Surrogate-model predictions for known or invented materials.

ML-r2SCAN+rVV10 on a learned potential's paths gives Al migration by the vacancy mechanism in GaAlAs2 in R3m (charge: 3, path: the easiest) an activation energy for migration of 1.83 eV.

ML-r2SCAN on a learned potential's paths predicts that barium vacancy migration in BaNb6S8 in P-6 (path: the easiest) has an activation energy for migration of 1.88 eV.

ML-HSE06 on a learned potential's paths predicts that scandium vacancy migration in ScVO4 (scandium vanadate) in P2/c (ion charge: 3, path: the easiest) has an activation energy for migration of 1.89 eV.

ML-HSE06 on a learned potential's paths predicts that fluorine vacancy migration in NiRuF6 in R-3 (ion charge: -1, path: the easiest) has an activation energy for migration of 0.77 eV.

ML-r2SCAN+rVV10 on a learned potential's paths predicts that Cd migration by the vacancy mechanism in Cd8Sn4Po7Se4S5 in F-43m (charge: 2, path: the easiest) has an activation energy for migration of 0.71 eV.

ML-HSE06 on a learned potential's paths predicts that Mg migration by the vacancy mechanism in Sr2MgWO6 in P21/c (charge: 2, path: the easiest) has an activation energy for migration of 3.50 eV.

ML-HSE06 on a learned potential's paths predicts that oxygen vacancy migration in CaAcAl3O7 in P2_1 (ion charge: -2, path: the easiest) has an activation energy for migration of 0.68 eV.

ML-HSE06 on a learned potential's paths gives cerium vacancy migration in Ce4US10 in I4/m (ion charge: 3, path: the easiest) an activation energy for migration of 1.89 eV.